{"formula": "BiLiNaTl", "sg": "F-43m", "xc": "ML-r2SCAN+rVV10", "incompressibility [GPa]": 28.9}